Machine-learning estimates, not calculations

ML-predicted r2SCAN+rVV10 gives InBi (001) (P4/nmm) on a TmNiSb (110) (F-43m) substrate (remark: this method failed a lab check: work of separation) a work of separation of 1.1 J/m^2.
ML-predicted r2SCAN+rVV10 predicts that W<sub>5</sub>Si<sub>3</sub> (101) (I4/mcm) on an Er (10-10) (P6<sub>3</sub>/mmc) substrate has a work of separation of 3.7 J/m^2.
ML-predicted r2SCAN+rVV10 predicts that HfSi<sub>2</sub> (001) (Cmcm) on a GdNbO<sub>4</sub> (010) (C2/c) substrate (remark: this method failed a lab check: work of separation) has a work of separation of 1.3 J/m^2.
ML-predicted r2SCAN+rVV10 predicts that ZnAl<sub>2</sub>O<sub>4</sub> (100) (Fd-3m) on a KNiF<sub>3</sub> (100) (Pm-3m) substrate has a work of separation of 1.6 J/m^2.
ML-predicted r2SCAN+rVV10 predicts that Mg (0001) deposited on SnO2-terminated BaSnO<sub>3</sub> (001) (cubic perovskite type) (remark: this method failed a lab check: a work of adhesion's change between two substrates) has a work of separation of 2 J/m^2.
ML-predicted r2SCAN+rVV10 gives W<sub>2</sub>C (010) (Pbcn) on a SrSb<sub>2</sub>O<sub>6</sub> (11-20) (P-31m) substrate (remark: this method failed a lab check: work of separation) a work of separation of 3.9 J/m^2.
ML-predicted r2SCAN+rVV10 gives P42/mnm TiO2(100) on I-42d CuAlS2(101) a work of separation of 0.8 J/m^2.
ML-predicted r2SCAN+rVV10 gives YB<sub>6</sub> (111) (Pm-3m) on a ZnFe<sub>2</sub>O<sub>4</sub> (111) (Fd-3m) substrate (remark: this method failed a lab check: work of separation) a work of separation of 1.6 J/m^2.